Surrogate-model predictions

Te on Si's site next to Ti on Si's site in diamond cubic Si (Fd-3m) was studied in ML-HSE06, where its binding energy (positive if they attract) (Te_Si(0) + Ti_Si(0) → Te_Si–Ti_Si(0)) equals 0.7 eV.
The complex formed by nitrogen at an interstitial site and rhenium substituting for silicon in α-quartz silicon dioxide was studied in ML-HSE06, where its binding energy (positive if they attract) (Re_Si(+1) + N_i(-1) → Re_Si–N_i(0)) equals 2.85 eV.
Within estimated HSE06, the complex formed by chromium at an interstitial site and chromium at an interstitial site in monoclinic hafnium dioxide is found to have a binding energy (positive if they attract) (Cr_i(-1) + Cr_i(-1) → Cr_i–Cr_i(-2)) of 0.51 eV.
The complex formed by silicon substituting for zinc and beryllium substituting for gallium in InGaZnO4 (indium gallium zinc oxide) (P2/m) (an ordered alloy) was studied in surrogate HSE06, where its binding energy (positive if they attract) (Be_Ga(0) + Si_Zn(+2) → Be_Ga–Si_Zn(+2)) equals 0.17 eV.
Within estimated HSE06, the complex formed by zinc substituting for aluminum and manganese substituting for aluminum in AlN (aluminium nitride) is found to have a binding energy (positive if they attract) (Mn_Al(+1) + Zn_Al(-1) → Mn_Al–Zn_Al(0)) of 0.71 eV.
Within ML-HSE06, the complex formed by iron substituting for hafnium and carbon substituting for oxygen in ordered Hf0.5Zr0.5O2 (Pc) (an ordered alloy) is found to have a binding energy (positive if they attract) (C_O(+6) + Fe_Hf(-1) → C_O–Fe_Hf(+5)) of 2 eV.
Within ML-HSE06, the complex formed by hydrogen at an interstitial site and chromium at an interstitial site in GaN (gallium(III) nitride) is found to have a binding energy (positive if they attract) (between neutral defects) of 1.88 eV.
The complex formed by hafnium substituting for boron and bromine substituting for nitrogen in hexagonal boron nitride was studied in estimated HSE06, where its binding energy (positive if they attract) (between neutral defects) equals 1.67 eV.
Within ML-estimated HSE06, the complex formed by nickel at an interstitial site and an aluminum monovacancy in θ-aluminium oxide (C2/m) is found to have a binding energy (positive if they attract) (v_Al(-3) + Ni_i(0) → v_Al–Ni_i(-3)) of 1.11 eV.
Within estimated HSE06, the complex formed by zirconium substituting for tungsten and nitrogen substituting for selenium in 2H-tungsten(IV) selenide is found to have a binding energy (positive if they attract) (N_Se(0) + Zr_W(-1) → N_Se–Zr_W(-1)) of 0.53 eV.
Within estimated HSE06, the complex formed by chromium at an interstitial site and an arsenic monovacancy in AlAs (aluminium arsenide) is found to have a binding energy (positive if they attract) (v_As(-1) + Cr_i(0) → v_As–Cr_i(-1)) of 1.63 eV.
The complex formed by beryllium at an interstitial site and magnesium substituting for zirconium in baddeleyite (zirconium oxide) was studied in surrogate HSE06, where its binding energy (positive if they attract) (Mg_Zr(0) + Be_i(+2) → Mg_Zr–Be_i(+2)) equals 0.58 eV.
The complex formed by oxygen substituting for sulfur and magnesium substituting for molybdenum in 2H-molybdenum(IV) sulfide was studied in ML-HSE06, where its binding energy (positive if they attract) (Mg_Mo(-2) + O_S(0) → Mg_Mo–O_S(-2)) equals 0.63 eV.
Within surrogate HSE06, the complex formed by substitutional antimony and substitutional arsenic in cubic diamond (carbon) is found to have a binding energy (positive if they attract) (Fermi level at the conduction band's bottom) of -0.34 eV.
As on Y's site next to Sn on Y's site in cubic Y2O3 (Ia-3) was studied in estimated HSE06, where its binding energy (positive if they attract) (between neutral defects) equals 0.78 eV.
Within ML-predicted HSE06, Si on Zn's site next to interstitial F in wurtzite ZnO (P63mc) is found to have a binding energy (positive if they attract) (Fermi level at the valence band's top) of 0.18 eV.
Within ML-HSE06, the complex formed by an oxygen monovacancy and calcium substituting for indium in bixbyite indium sesquioxide (Ia-3) is found to have a binding energy (positive if they attract) (Ca_In(-1) + v_O(+2) → Ca_In–v_O(+1)) of 1.02 eV.
The complex formed by sulfur substituting for oxygen and sulfur substituting for oxygen in α-quartz germanium oxide (P3121) was studied in ML-HSE06, where its binding energy (positive if they attract) (Fermi level at the conduction band's bottom) equals 0.17 eV.
Within ML-predicted HSE06, the complex formed by barium substituting for cadmium and aluminum substituting for cadmium in CdTe (cadmium(II) telluride) is found to have a binding energy (positive if they attract) (Al_Cd(+1) + Ba_Cd(0) → Al_Cd–Ba_Cd(+1)) of 0.19 eV.
Ag on C's site next to B on C's site in 4H-SiC (P63mc) was studied in ML-estimated HSE06, where its binding energy (positive if they attract) (Ag_C(-2) + B_C(-1) → Ag_C–B_C(-3)) equals -0.35 eV.
Within ML-HSE06, the complex formed by chromium at an interstitial site and selenium substituting for oxygen in beta-gallia is found to have a binding energy (positive if they attract) (Fermi level at the conduction band's bottom) of 0.23 eV.
Within ML-predicted HSE06, C on O's site next to Sc on La's site in hexagonal La2O3 (P-3m1) is found to have a binding energy (positive if they attract) (between neutral defects) of 0.71 eV.
Within estimated HSE06, the complex formed by nitrogen at an interstitial site and zirconium substituting for indium in InP (indium(III) phosphide) is found to have a binding energy (positive if they attract) (Zr_In(+1) + N_i(+1) → Zr_In–N_i(+2)) of 0.03 eV.
The complex formed by nickel at an interstitial site and lithium at an interstitial site in cubic boron monoarsenide was studied in estimated HSE06, where its binding energy (positive if they attract) (Fermi level at mid-gap) equals 0.14 eV.